Within ML-HSE06, a-SiO2-MgO-Sc2O3-La2O3 (24.7 mol% MgO, 12.3 mol% Sc2O3 and 11.1 mol% La2O3, balance SiO2) (remark: a learned potential made the glass) is found to have a predicted gap with tail states of 5.6 eV. Within ML-HSE06, on the structure from r²SCAN+U, Mg7VO8 (Pmmm) is found to have an electronic permittivity of 3.2. Within ML-HSE06, Sr2TiO4 (I4/mmm) is found to have a predicted band gap of 3.5 eV. Antisite O on the Se sublattice (O_{Se}) in YScO2Se (P2_1/m) was studied in ML-r²SCAN with HSE06 band edges (remark: further charges may be stable), where its transition level above valence band (+1/0) equals 0.2 eV. monolayer HfSe2 on WSi2(110) was studied in ML-r²SCAN+rVV10, where its unrelaxed work of separation equals 0.8 J/m². Within ML-r2SCAN, the (11-20) facet of Hf5Sn4 (P6_3/mcm) is found to have a work function of 4.2 eV. Within ML-HSE06 with spin–orbit coupling, the junction between In0.125Ga0.875As and In0.75Al0.25As0.75P0.25, strained to AlAs0.5Sb0.5 (001) (remark: this method failed a lab check) is found to have an electron barrier from the first layer into the second of 0.2 eV. Within ML-r²SCAN with HSE06 band edges, the HfC/AlGaAs2 (110) interface (remark: this method failed a lab check) is found to have an electron barrier of 0.7 eV. Within ML-r²SCAN+rVV10, a-Te72S15Bi13 (remark: a learned potential made the glass) is found to have a formation energy of 0.0 eV/atom. Within ML-r2SCAN, the interchange of one Hf atom and one Pt atom in HfPt3O8 (P1) (charge: 0) is found to have an energy to exchange two nearby atoms of 0.0 eV. Within ML-r2SCAN, Li5Sc2Cu10BO12 (P3) is found to have a bulk modulus of 103 GPa. the Rh host with V solute at T = 400 K was studied in ML-r2SCAN, where its free energy of segregation to grain boundaries equals -0.1 eV. Within ML-r²SCAN with HSE06's shift, a-Si0.42Hf0.35Y0.23O1.28N0.4 (remark: a learned potential made the glass; this method failed a lab check) is found to have a predicted Tauc gap of 4.4 eV. Within ML-RPBE, the (110) surface of Pd6GaAu5 (Cmmm) is found to have an adsorption energy of N by RPBE of 1.8 eV. Cu(111) on MgO(001) (rock salt structure) was studied in ML-r²SCAN+rVV10 with HSE06 band edges, where its electron barrier equals 3.7 eV. CoGaO3 (P6_3cm) was studied in ML-r2SCAN, where its shear modulus equals 108 GPa. a-Al2O3-La2O3-TiO2 (33.3 mol% TiO2 and 25 mol% La2O3, balance Al2O3) was studied in ML-r²SCAN with HSE06's shift (remark: a learned potential made the glass; this method failed a lab check), where its predicted Tauc gap equals 4.7 eV. C11H11BrS3Si (P-1) (temp. 300 K) was studied in ML-r²SCAN+rVV10, where its isotopically pure lattice thermal conductivity equals 1.3 W/(m K). Within ML-PBEsol, Cu24AsSe6S5 (Pn-3) is found to have an energy of formation of -0.1 eV/atom. A neutral vacancy on the O sublattice (V_{O}) in Bi2Mn4O17 (P-1) (under oxygen-rich conditions) was studied in ML-r²SCAN+rVV10, where its defect formation energy equals 0.5 eV. Within ML-r2SCAN, Ta4Nb2RhSe2 (I4/mmm) is found to have a phonon-limited resistivity at 300 K of 50 μΩ cm. Within ML-r²SCAN+rVV10, CuSbTe2 (P3m1) is found to have a predicted band gap of 0.5 eV. SnP3 on 4H-SiC(0001) was studied in ML-r²SCAN with HSE06 band edges (remark: this method failed a lab check), where its electron barrier equals 0.6 eV. Within ML-r²SCAN+rVV10, KGaSe2 (Pbca) (temperature: 300) is found to have a mean lattice thermal conductivity with one isotope of each element at 300 K by the Boltzmann equation in r2SCAN of 0.6 W/(m K). Na2Nd2PtO6 (C2) was studied in ML-r2SCAN, where its hole mass equals 4 m_e. NaBr (110) (Fm-3m) on a Ca2Al2O5 (010) (Ima2) substrate was studied in ML-r²SCAN+rVV10 (remark: this method failed a lab check), where its work of separation equals 0.9 J/m². Within ML-r2SCAN, the ScRh3/Si (111) interface is found to have an interface energy of -1.8 J/m². Zn14H16CdN2O6 (P21/c) was studied in ML-r²SCAN+rVV10, where its hole mass equals 2.3 m_e. Within ML-HSE06, a substitutional S impurity at the O site (S_{O}) in SnO2 (Pbcn) (remark: further charges may be stable) is found to have a transition level above valence band (0/-1) of 4.0 eV. A native K interstitial (K_{i}) in K2Pd3Se4 (Fddd) was studied in ML-HSE06 (remark: further charges may be stable), where its transition level above valence band (+1/0) equals 1.5 eV. Within ML-r²SCAN with hybrid band edges, the Ba0.6Hf0.4O1.4/Si insulator-semiconductor interface (remark: a learned potential made the glass; this method failed a lab check) is found to have an electron barrier of 1.3 eV. Within ML-r²SCAN with HSE06's shift, amorphous Ge18S72Se10 (remark: a learned potential made the glass; this method failed a lab check) is found to have a predicted Tauc gap of 2.3 eV.